# Values estimated by a neural network for possibly hypothetical materials (not first-principles results)

We ran ML-r2SCAN+rVV10 on rhombohedral SnCoFeNbZrTe (R3m, #160) and found that its static ε_r is 37.3.